ML estimates for possibly hypothetical materials (not first-principles results).

Q: What does an ML model of a learned potential give for La2O3-doped SiO2 glass (13 mol% La2O3)?
A: The ρ is 3.2 g/cm³.

Task: estimate the ML-r2SCAN+rVV10 result for Ag49Ti28Se23 glass (remark: a learned potential made the glass).
Answer: elastic modulus (E) 59 GPa

Q: What does ML-r2SCAN+rVV10 with HSE06 band edges give for Immm CsO(011) on R-3m CaCN2(01-12)?
A: The barrier height for holes going from CsO to CaCN2 is 2.9 eV.

Task: estimate the ML model of a learned potential result for amorphous Sr51Si37Ta12 oxynitride with 15% N.
Answer: ρ 4.4 g/cm³

Q: What does ML-HSE06 give for a Cl-for-O substitution (ClO) in orthorhombic AgAlO2 (Pna21) (remark: further charges may be stable)?
A: The transition level ε(0/-) measured from the VBM is 2.6 eV.

Q: What does ML-r2SCAN+rVV10 with HSE06 band edges give for a cubic CoAl(110)/tetragonal Sr3SiO5(101) Schottky contact (remark: this method failed a lab check)?
A: The Φ_Bn is 2.5 eV.

Task: estimate the ML-r2SCAN+rVV10 result for the tetragonal PbClF(001)/orthorhombic CrB(111) interface, fit 4 (remark: this method failed a lab check).
Answer: separation work 0.6 J/m^2

Task: estimate the ML-r2SCAN result for SiO2-Ta2O5-Sc2O3 glass (molar ratio 82.4:14.7:2.9) (remark: a learned potential made the glass).
Answer: ΔE_form -3.0 eV per atom